Machine-learning estimates, not calculations

crystal & method & work of separation [J/m²] \\
\hline
I-42d CuBS2(110) on P-3m1 La2O3(0001) & ML-r²SCAN+rVV10 & 0.83 \\